Estimates for ideal, clean interfaces

orthorhombic ZnGeN₂(100) with a hexagonal Tb(101̄1) overlayer / surrogate r²SCAN+rVV10 (remark: this method failed a lab check: work of separation) / work of separation W_sep: 3.21 J/m²
monoclinic NiWO₄(120) with a tetragonal In(101) overlayer / surrogate r²SCAN+rVV10 (remark: this method failed a lab check: work of separation) / work of separation W_sep: 0.67 J/m²